Surrogate-model predictions

According to ML-r²SCAN+rVV10, Pnma SrHfO<sub>3</sub>(010) covered by P4/mmm MnPt(001) (remark: this method failed a lab check: work of separation) has a work of separation W<sub>sep</sub> of 1.7 J/m2.

At the ML-r²SCAN+rVV10 level, P-3m1 PtSe<sub>2</sub>(0001) covered by Fm-3m ScAs(100) shows a work of separation W<sub>sep</sub> of 0.45 J/m2.

At the ML-r²SCAN+rVV10 level, P3<sub>1</sub>21 GeO<sub>2</sub>(10-10) covered by I4<sub>1</sub>/amd LuPO<sub>4</sub>(110) shows a work of separation W<sub>sep</sub> of 1.42 J/m2.

According to ML-r²SCAN+rVV10, Fd-3m LaMg2(110) on Fm-3m GeTe(100) (remark: this method failed a lab check: work of separation) has a work of separation W<sub>sep</sub> of 2.19 J/m2.

At the ML-r²SCAN+rVV10 level, Fm-3m Th(110) on Fm-3m VH2(111) shows a work of separation W<sub>sep</sub> of 2.02 J/m2.

At the ML-r²SCAN+rVV10 level, P6<sub>3</sub>mc CdSe(10-10) covered by R-3c TeO<sub>3</sub>(0001) shows a work of separation W<sub>sep</sub> of 1.62 J/m2.

According to ML-r²SCAN+rVV10, CuZn(110) deposited on ZrSiO<sub>4</sub>(100) (zircon type) (remark: this method failed a lab check: a work of adhesion's change between two substrates) has a work of separation W<sub>sep</sub> of 0.76 J/m2.

At the ML-r²SCAN+rVV10 level, P6<sub>3</sub>/mmc ScAl<sub>3</sub>C<sub>3</sub>(0001) covered by Pm-3m PrB<sub>6</sub>(111) (remark: this method failed a lab check: work of separation) shows a work of separation W<sub>sep</sub> of 1.62 J/m2.

According to ML-r²SCAN+rVV10, P63/mcm Hf5Al3N(0001) on P63/mmc Re(10-10) has a work of separation W<sub>sep</sub> of 4.64 J/m2.

According to ML-r²SCAN+rVV10, La(111) deposited on SnO(001) (litharge type) (remark: this method failed a lab check: a work of adhesion's change between two substrates) has a work of separation W<sub>sep</sub> of 0.95 J/m2.

According to ML-r²SCAN+rVV10, CoAl(110) deposited on PdSi(111) (MnP type) (remark: this method has passed no lab check, and failed one on pairs that react) has a work of separation W<sub>sep</sub> of 3.39 J/m2.

According to ML-r²SCAN+rVV10, I4/mcm CuAl<sub>2</sub>(101) covered by P6<sub>3</sub>/mcm Sc<sub>5</sub>Si<sub>3</sub>(10-10) has a work of separation W<sub>sep</sub> of 2.83 J/m2.

According to ML-r²SCAN+rVV10, P21/c Pt5Se4(001) on P-4m2 InGaSb2(112) [zincblende (110)] (remark: this method failed a lab check: work of separation) has a work of separation W<sub>sep</sub> of 0.96 J/m2.

At the ML-r²SCAN+rVV10 level, I4/mmm VNi<sub>3</sub>(101) covered by Pm-3m VRh<sub>3</sub>(110) shows a work of separation W<sub>sep</sub> of 5.4 J/m2.

According to ML-r²SCAN+rVV10, Sb(0001) on Si-ended RuSi(111) (caesium chloride structure) (remark: this method has passed no lab check, and failed one on pairs that react) has a work of separation W<sub>sep</sub> of 0.83 J/m2.

At the ML-r²SCAN+rVV10 level, P6<sub>3</sub>/mmc Os(0001) covered by Pm-3m SmRh(110) shows a work of separation W<sub>sep</sub> of 3.84 J/m2.

At the ML-r²SCAN+rVV10 level, I-42m Cu<sub>2</sub>CdSnTe<sub>4</sub>(001) covered by F-43m CdTe(110) shows a work of separation W<sub>sep</sub> of 0.32 J/m2.

According to ML-r²SCAN+rVV10, P-6m2 WC(10-10) on Cmc21 BaMgF4(010) (remark: this method failed a lab check: work of separation) has a work of separation W<sub>sep</sub> of 0.41 J/m2.

According to ML-r²SCAN+rVV10, P63/mmc InSe(0001) on P63/m PrBr3(10-10) has a work of separation W<sub>sep</sub> of 0.16 J/m2.

At the ML-r²SCAN+rVV10 level, F-43m ZnS(111)B covered by R-3m Bi(0001) (remark: this method failed a lab check: work of separation) shows a work of separation W<sub>sep</sub> of 0.47 J/m2.

According to ML-r²SCAN+rVV10, P6<sub>3</sub>/mmc La(0001) covered by Cmce Ga(100) has a work of separation W<sub>sep</sub> of 2.48 J/m2.

According to ML-r²SCAN+rVV10, I4/mcm W<sub>5</sub>Si<sub>3</sub>(100) covered by I4/mcm Ta<sub>2</sub>Ni(101) has a work of separation W<sub>sep</sub> of 4.44 J/m2.

At the ML-r²SCAN+rVV10 level, P-3m1 Sb2Te(0001) on R-3m MoB2(10-14) shows a work of separation W<sub>sep</sub> of 1.2 J/m2.

According to ML-r²SCAN+rVV10, P2<sub>1</sub>/m TiS<sub>3</sub>(001) covered by I4/mmm In(110) (remark: this method failed a lab check: work of separation) has a work of separation W<sub>sep</sub> of 0.44 J/m2.